Pt2HgIn3 in P-6m2 by ML-r²SCAN → speed of longitudinal sound waves 3.3 km s⁻¹
scandium iron arsenide (Sc4FeAs) in C2/c, No. 15 by ML-r²SCAN → speed of longitudinal sound waves 5.1 km s⁻¹
intermetallic V2CrPt3 in Cmmm, No. 65 by ML-r²SCAN → speed of longitudinal sound waves 5.0 km s⁻¹
magnesium palladium zinc boride (Mg2Pd5ZnB2) in P4/mbm, No. 127 by ML-r²SCAN → speed of longitudinal sound waves 5.2 km s⁻¹